Q: What does ML-PBEsol give for Ir4Ni3Tc7Sc7B14 in Amm2, #38?
A: The formation energy is -0.7 eV per atom.

Q: What does ML-r²SCAN give for PbSn3 in Pmmn, #59?
A: The formation energy is 0.1 eV per atom.

Task: estimate the ML-r2SCAN+rVV10 result for cubic ZnS(110) covered by PrAlO3(11-20) (remark: this method failed a lab check).
Answer: work of separation 1.2 J/m²

Task: estimate the ML-r²SCAN result for Co on H-terminated diamond(001).
Answer: interface energy 3.3 J/m²

Q: What does ML-r²SCAN give for Ba2ZnBi3 in Pm?
A: The bulk modulus is 32 GPa.

Q: What does ML-HSE06 give for Sn on In's site in In2AlN3 in Cmc21 (remark: further charges may be stable)?
A: The transition level above valence band (+1/0) is 2.1 eV.

Task: estimate the ML-r2SCAN+U result for RhRu12In9Mg3O50 in P2, #3.
Answer: predicted band gap 0.3 eV

Task: estimate the ML-r2SCAN+rVV10 with HSE06 band edges result for Fm-3m Ir(100) on Cmc21 ZrGeTe4(010) (remark: this method failed a lab check).
Answer: electron barrier 0.4 eV

Q: What does ML-r2SCAN+rVV10 with HSE06 band edges give for monolayer GaS on TaSe2 (remark: this method failed a lab check)?
A: The electron barrier is 1.9 eV.

Q: What does ML-HSE06 give for Ir3RhSe6 in R3, #146?
A: The predicted band gap is 1.0 eV.

Task: estimate the ML-r²SCAN result for Rh5In4KLi2F30(0001) in P-3, #147.
Answer: ionization potential 6.1 eV

Q: What does ML-HSE06 give for Ba3(PO4)2 (tribasic barium phosphate) in R-3m, #166?
A: The static dielectric constant is 14.

Q: What does ML-r²SCAN give for Zr6Si2O15 in Cm, #8?
A: The predicted band gap is 2.2 eV.

Q: What does ML-r²SCAN give for K2Ac2Cu4Ge27RuN32 in Cm, #8?
A: The electronic permittivity by r2SCAN is 6.5.

Task: estimate the ML-r²SCAN result for Si0.66Al0.34O0.915N0.61 glass (remark: a learned potential made the glass).
Answer: predicted gap with tail states 3.6 eV

Task: estimate the ML-r²SCAN result for ThGe2O6(010) in Pbcn, #60.
Answer: surface energy 1.2 J/m²

Q: What does ML-r2SCAN with hybrid band edges give for Sc2Zr2O7 on ML MoTe2 (remark: a learned potential made the glass; this method failed a lab check)?
A: The electron barrier is 1.8 eV.

Q: What does ML-r2SCAN+U give for TiPb2O3 in P4/mmm, #123?
A: The shear modulus is 29 GPa.

Task: estimate the ML-r2SCAN+rVV10 with HSE06 band edges result for GaP(110) covered by NiB(111) (remark: this method failed a lab check).
Answer: electron barrier 1.2 eV

Task: estimate the ML-r2SCAN+rVV10 result for a bilayer of CoC2N2S2 (remark: this method failed a lab check).
Answer: work of separation 0.22 J/m²

Q: What does ML-r2SCAN+rVV10 with HSE06 band edges give for ML h-BN contacted by PtTe2 (remark: this method failed a lab check)?
A: The electron barrier is 3.2 eV.

Task: estimate the ML-HSE06 result for Ag2CdGeTe2Mg2 in R-3m, #166.
Answer: predicted band gap 0.0 eV

Q: What does an ML model of a learned potential give for As33Sb29Se38 glass?
A: The density is 5.0 g/cm³.

Q: What does ML-r2SCANh give for NbO(PO4) (niobium oxide phosphate) in Pca21, #29?
A: The static dielectric constant is 14.

Task: estimate the ML-r2SCAN+rVV10 result for C16H12Br2O2 in P-1, #2.
Answer: formation energy -0.1 eV per atom

Task: estimate the ML-r2SCAN+rVV10 result for AgCuCrMnTaS6 in P4/mmm, #123.
Answer: predicted band gap 0.0 eV

Task: estimate the ML-r²SCAN result for a neutral vacancy on the silver sublattice in ZrAgEr in P-62m, #189 (Ag-rich regime).
Answer: formation energy 1.5 eV

Q: What does ML-r²SCAN give for Sr13Si4Sn6As8 in Cm?
A: The bulk modulus is 41 GPa.

Task: estimate the ML-r2SCAN with HSE06 band edges result for Ta3Sn on GaN(0001) (remark: this method failed a lab check).
Answer: electron barrier 0.5 eV

Task: estimate the ML-HSE06 result for CsMnBr3 (caesium manganese bromide) in P63/mmc, #194.
Answer: electronic permittivity 3.2

Task: estimate the ML-r²SCAN result for amorphous Na39Si35S26 (remark: a learned potential made the glass).
Answer: static dielectric constant 11

Q: What does ML-r²SCAN give for Ga2Ni3Y in P6/mmm, #191?
A: The resistivity at 300 K is 16 μΩ cm.